## In5Si2 in P3m1
ML-r2SCAN results
formation energy per atom: 0.09 eV/atom